Surrogate-model predictions

compound	space group	system	theory	result
wurtzite AlN	P63mc	As_N-Zr_Al pair	surrogate HSE06	pair binding energy (As_N(0) + Zr_Al(+1) → As_N–Zr_Al(+1)) 0.13 eV
monoclinic hafnia	P2$_{1}$/c	substitutional beryllium on the hafnium site paired with vanadium in an interstitial position	ML-predicted hybrid DFT (HSE06)	binding energy of the complex ($\mathrm{Be_{Hf}}$[2-] + $\mathrm{vanadium_{i}}$[+] → ($\mathrm{Be_{Hf}}$–$\mathrm{vanadium_{i}}$)[-], positive = bound) 1.94 eV
wurtzite GaN	-	Lu-on-Ga substitution immediately neighbouring one Mg atom in place of a host Ga atom	surrogate HSE06	binding energy (positive if they attract) (Fermi level at the conduction band's bottom) 0.01 eV
cubic BN	-	complex of Mo on the B site and Sb at a B site	ML-estimated HSE06	reaction energy gain for Mo_B(+3) + Sb_B(+2) → Mo_B–Sb_B(+5) -3.26 eV
zinc-blende ZnTe	-	Cr_i-F_i pair	surrogate HSE06	fixed-charge binding energy (q = +1) 0.9 eV
zircon (ZrSiO4)	-	In_Zr-V_Zr pair	ML-predicted HSE06	stabilization energy of the pair in In_Zr(-1) + v_Zr(0) → In_Zr–v_Zr(-1) 0.1 eV
zinc-blende AlAs	F-43m	nearest-neighbor pair of an extra, interstitial N atom and a Mg atom occupying an Al site	ML-estimated HSE06	neutral complex dissociation energy 1.2 eV
SiGe, ordered as zinc blende (the real alloy is random)	-	Li_i-Ni_i pair	surrogate HSE06	complex binding energy, Li_i(+1) + Ni_i(0) → Li_i–Ni_i(+1) 0.14 eV
crystalline InGaZnO4, with Ga and Zn ordered in rows	-	Li on In's site next to Te on O's site	ML-HSE06	binding energy at E_F = the valence band's top 3.52 eV
corundum (Al2O3)	-	interstitial Ni and the Mo_Al substitutional defect on neighbouring sites	ML-predicted HSE06	complex binding energy for total charge +5 -2.41 eV
α-quartz SiO2	-	Al substituting for Si next to substitutional Lu on the Si sublattice	ML-estimated HSE06	binding energy of the +1 complex 1.08 eV
hafnon, HfSiO4	-	K substituting for Si beside Be substituting for Hf	estimated HSE06	fixed-charge binding energy for Be_Hf(-2) + K_Si(0) → Be_Hf–K_Si(-2) 2.5 eV
β-Ga2O3	-	chlorine atom occupying an oxygen site paired with an extra, interstitial beryllium atom	ML-HSE06	pair binding energy at total charge +1 0.05 eV
2H-MoS2	P63/mmc	complex of lithium on the molybdenum site and the molybdenum vacancy	estimated HSE06	binding energy for all-neutral constituents 2.1 eV
bixbyite Sc2O3	-	S-on-O substitution next to a single Sc vacancy	ML-predicted HSE06	stabilization energy of the pair in S_O(+2) + v_Sc(0) → S_O–v_Sc(+2) 5.3 eV
zinc-blende GaAs	F-43m	complex of Hf replacing a Ga atom and substitutional Se on the As sublattice	ML-estimated HSE06	pair binding energy at total charge 0 0.14 eV